Wherever a method is named below, the value is a machine-learned estimate of what it would give, not a calculation or measurement. Some random noise has been added.

ML-estimated DFT-r2SCAN puts the segregation energy (final minus initial energy as the dopant leaves the semiconductor interior for the best interface site) for an interstitial Cr atom at the Si(111) face beneath a layer of Ti3Ga (remark: an idealized interface) at -2.6 eV.
Here the segregation energy (best interface site versus semiconductor bulk, negative values favour pile-up) for the Nb_i defect located at the Si(111)/Pb boundary (remark: an idealized interface) is given by ML-estimated DFT-r2SCAN as -1.0 eV.
Here the relaxed adhesion energy (work per area to split the interface, minimized over which surface keeps the impurity) for the Cr(110)/N-terminated tungsten carbide-type TaN(0001) interface after the addition of O at a dose of 1.0e15 cm^-2 (remark: not checked against measurements) is given by ML-estimated DFT-r2SCAN as 1.0 J/m².
[ML-estimated DFT-HSE06] The binding energy for neutral pair from neutral constituents (energy cost of separating the pair) for a Re_{Ge}-Zn_{Ge} pair in Ge is about 0.1 eV.
Q: What is the ML-estimated DFT-HSE06 binding energy of the complex (neutral pair from neutral constituents, positive if bound) for the complex formed by substitutional ruthenium and chlorine at an interstitial site in diamond cubic Si? A: about 0.4 eV.
For W(110) bonded to B-terminated HfB2(0001) with N impurities at 3.5e14 cm⁻² in between (remark: not checked against measurements), the work of separation (relaxed separated slabs minus the joined interface, per unit area, with the impurity on its preferred side) at the ML-estimated DFT-r2SCAN level of theory is 3.3 J/m².
